A fitted model's guesses for known or invented materials.

Crystal; Space group; Method; Average electron effective mass [mₑ]
C7H6HgCl2N2; P21/c; ML-r²SCAN+rVV10; 2.69
Mn2PtS6; C2/m; ML-r²SCAN+rVV10; 1.19
YGa3O6; C2/c; ML-DFT (r2SCAN); 0.35
NdIn3S6; P21/m; ML-DFT (r2SCAN); 0.32
Cu3SiO3; P2221; ML-r²SCAN+U; 1.65
Sr5PoSe4; I4/m; ML-r²SCAN+rVV10; 0.37
C2H10Rh2Ge4F2O12; P-1; ML-r²SCAN+rVV10; 4.3
In3FeGaS7; P63; ML-DFT (r2SCAN); 2.9
Li15EuCr3Fe2Br32; P2; ML-r²SCAN+U+rVV10; 13.6
K3PuNb2O8; P-3m1; ML-DFT (r2SCAN); 7.3
Te7H5ClO2; P212121; ML-r²SCAN+rVV10; 1.06
CdMn2Br6; P-31m; ML-r²SCAN+U+rVV10; 0.39
neodymium cobaltate; Pnma; ML-r²SCAN+U; 1.27
CsKFe2Si2O8; P21; ML-DFT (r2SCAN); 42
CHgS3; Pnma; ML-DFT (r2SCAN); 0.83
NaSmP4O12; P21/c; ML-DFT (r2SCAN); 0.55
RbLiCrI5; C2/c; ML-r²SCAN+rVV10; 2.63
BaSrV2O7; Pnma; ML-DFT (r2SCAN); 6.5
Sr2LaNbN4; Pmn21; ML-DFT (r2SCAN); 0.89
As2Se2O; I-42m; ML-r²SCAN+rVV10; 0.31
C22H16F2O14; P-1; ML-r²SCAN+rVV10; 6.4
BaCa2O3; P21/m; ML-DFT (r2SCAN); 0.66
SrCa3Sc2Ag2Se8; P2/m; ML-r²SCAN+rVV10; 0.67
TiV3O9; Cc; ML-r²SCAN+U, without spin-orbit coupling, over all directions; 1.26